Estimated by a model fitted to DFT

At the ML-predicted r2SCAN+rVV10 level, the β-Ta2N (0001)/cubic Laves phase PrPt2 (111) interface shows a work of separation of 3.96 J m-2. According to ML-predicted r2SCAN+rVV10, Imm2 Cu2GeTe3(010) on I-42d SiO2(110) (remark: this method failed a lab check: work of separation) has a work of separation of 0.53 J m-2. At the ML-predicted r2SCAN+rVV10 level, the tetragonal LiOH (001)/tetragonal ThOS (001) interface shows a work of separation of 0.24 J m-2. According to ML-predicted r2SCAN+rVV10, the cubic LaRh2 (111)/rhombohedral Y2C (0001) interface has a work of separation of 1.98 J m-2. According to ML-predicted r2SCAN+rVV10, the hexagonal Ta5N6 (10-10)/orthorhombic GeAsSe (001) interface (remark: this method failed a lab check: work of separation) has a work of separation of 1.63 J m-2. According to ML-predicted r2SCAN+rVV10, Fm-3m Au(110) on Pm-3m LaZn(100) has a work of separation of 3.38 J m-2. At the ML-predicted r2SCAN+rVV10 level, the cubic FeSi (110)/rutile CoF2 (101) interface shows a work of separation of 0.99 J m-2. At the ML-predicted r2SCAN+rVV10 level, Pm-3m VIr3(110) on Fm-3m PtIn2(111) shows a work of separation of 3.33 J m-2. According to ML-predicted r2SCAN+rVV10, the cubic YB12 (111)/tetragonal CoSn2 (100) interface has a work of separation of 2.26 J m-2. At the ML-predicted r2SCAN+rVV10 level, the rhombohedral Ti8C5 (01-12)/cubic Ca (100) interface shows a work of separation of 1.42 J m-2. At the ML-predicted r2SCAN+rVV10 level, the orthorhombic Sr3P4 (110)/cubic NaCl (110) interface shows a work of separation of 0.55 J m-2. According to ML-predicted r2SCAN+rVV10, the fcc Pd (100)/tetragonal TaO2 (110) interface has a work of separation of 2.1 J m-2. According to ML-predicted r2SCAN+rVV10, Fd-3m HfMo2(100) on P63/mmc Ti2GaC(0001) has a work of separation of 4.26 J m-2. According to ML-predicted r2SCAN+rVV10, Pnnm RuSb2(110) on P-43m Cu3TaSe4(110) has a work of separation of 0.79 J m-2. According to ML-predicted r2SCAN+rVV10, the rhombohedral AgInO2 (01-12)/tetragonal LaOCl (001) interface has a work of separation of 0.44 J m-2. At the ML-predicted r2SCAN+rVV10 level, the cubic YMg (111)/pyrite-type RuTe2 (100) interface (remark: this method failed a lab check: work of separation) shows a work of separation of 2.59 J m-2. According to ML-predicted r2SCAN+rVV10, the cubic PbS (100)/half-Heusler VFeSb (100) interface has a work of separation of 1.88 J m-2. According to ML-predicted r2SCAN+rVV10, the monoclinic NbAs2 (10-1)/cubic MgPd (100) interface has a work of separation of 2.18 J m-2. At the ML-predicted r2SCAN+rVV10 level, the B20 PdGa (100)/cubic Ge (111) interface (remark: this method failed a lab check: work of separation) shows a work of separation of 1.89 J m-2. At the ML-predicted r2SCAN+rVV10 level, I4/mmm NbPd3(001) on Fm-3m LaH2(110) shows a work of separation of 2.23 J m-2. At the ML-predicted r2SCAN+rVV10 level, the orthorhombic V3B4 (001)/cubic BAs (110) interface (remark: this method failed a lab check: work of separation) shows a work of separation of 2.95 J m-2. At the ML-predicted r2SCAN+rVV10 level, the trigonal NiTe2 (0001)/C40 TaGe2 (0001) interface shows a work of separation of 1.29 J m-2. According to ML-predicted r2SCAN+rVV10, the orthorhombic SrRuO3 (010)/cubic AgBr (100) interface (remark: this method failed a lab check: work of separation) has a work of separation of 1.25 J m-2. At the ML-predicted r2SCAN+rVV10 level, R-3m Pt2Te3(0001) on I41/amd TiO2(101) (remark: this method failed a lab check: work of separation) shows a work of separation of 0.33 J m-2.